bilayer Sr2CdO2I2 was studied in ML-r²SCAN+rVV10 (remark: this method failed a lab check), where its W_sep equals 0.27 J/m2.

two-layer Co(OH)2 was studied in ML-r²SCAN+rVV10 (remark: this method failed a lab check), where its W_sep equals 0.62 J/m2.

two-layer PdTeSe was studied in ML-r²SCAN+rVV10 (remark: this method failed a lab check), where its W_sep equals 0.60 J/m2.

two-layer MnCoTe4 was studied in ML-r²SCAN+rVV10 (remark: this method failed a lab check), where its W_sep equals 0.51 J/m2.

Within ML-r²SCAN+rVV10, two-layer NaAuI4 (remark: this method failed a lab check) is found to have a W_sep of 0.24 J/m2.

two-layer HfTiSe4 was studied in ML-r²SCAN+rVV10 (remark: this method failed a lab check), where its W_sep equals 0.31 J/m2.

two-layer TaNi2Te2 was studied in ML-r²SCAN+rVV10 (remark: this method failed a lab check), where its W_sep equals 0.37 J/m2.

Within ML-r²SCAN+rVV10, two-layer SnP2S6 (remark: this method failed a lab check) is found to have a W_sep of 0.25 J/m2.

two-layer SiP was studied in ML-r²SCAN+rVV10 (remark: this method failed a lab check), where its W_sep equals 0.25 J/m2.

Within ML-r²SCAN+rVV10, two-layer SnTe (remark: this method failed a lab check) is found to have a W_sep of 0.39 J/m2.

Within ML-r²SCAN+rVV10, bilayer VIrTe4 (remark: this method failed a lab check) is found to have a W_sep of 0.41 J/m2.

Within ML-r²SCAN+rVV10, the Ni3Si2S5(SH)4 bilayer (space group No. 185) (remark: this method failed a lab check) is found to have a W_sep of 0.34 J/m2.

Within ML-r²SCAN+rVV10, bilayer LiNH3I (remark: this method failed a lab check) is found to have a W_sep of 0.27 J/m2.

bilayer AlTe was studied in ML-r²SCAN+rVV10 (remark: this method failed a lab check), where its W_sep equals 0.21 J/m2.

Within ML-r²SCAN+rVV10, bilayer As2TeO6 (remark: this method failed a lab check) is found to have a W_sep of 0.42 J/m2.

Within ML-r²SCAN+rVV10, bilayer SnI2 (remark: this method failed a lab check) is found to have a W_sep of 0.19 J/m2.